Formula; Space group; Theory; Optical absorption edge at 1 μm⁻¹ (direct transitions only) [eV]
CuNiB5O6F4; I4/mmm, #139; ML-r2SCAN+U shifted to the HSE06 gap; 3.9
zinc molybdenum oxide Zn3Mo4O9; C2, #5; ML-r2SCAN+U shifted to the HSE06 gap; 2.4
C14H24Au2F4O4Te4; P-1, #2; ML-r2SCAN+rVV10 shifted to the HSE06 gap; 2.5
LiInAs2O7; P-1; ML-r2SCAN shifted to the HSE06 gap; 5.2
CsRbZrCr2Se6; Amm2; ML-r2SCAN+rVV10 shifted to the HSE06 gap; 1.5
KHgBr3; Pna21; ML-r2SCAN+rVV10 shifted to the HSE06 gap; 3.3
As2S3; Pnma; ML-r2SCAN+rVV10 shifted to the HSE06 gap; 1.9
lithium manganese chromium sulfide LiMnCrS3; P21, #4; ML-r2SCAN shifted to the HSE06 gap; 1.9
FeTeO4Cl; P4/nmm, #129; ML-r2SCAN+U shifted to the HSE06 gap; 3.5
Rb2UBi2S6; C2/m; ML-r2SCAN+rVV10 shifted to the HSE06 gap; 3.2
Li4IBr2Cl; Pmn21, #31; ML-r2SCAN+rVV10 shifted to the HSE06 gap; 5.9
radium mercury titanium oxide RaHg3Ti4O12; Pmma, #51; ML-r2SCAN shifted to the HSE06 gap; 3.3
rubidium strontium protactinium oxide RbSr2PaO6; P21/c, #14; ML-r2SCAN shifted to the HSE06 gap; 4.0
gold cadmium tin sulfide Au2CdSnS4; Pna21, #33; ML-r2SCAN shifted to the HSE06 gap; 1.9
silver manganese chloride Ag2MnCl5; Cm, #8; ML-r2SCAN+U shifted to the HSE06 gap; 1.3
Mn4SnH2Si4B2O18; P-1; ML-r2SCAN+U shifted to the HSE06 gap; 5.3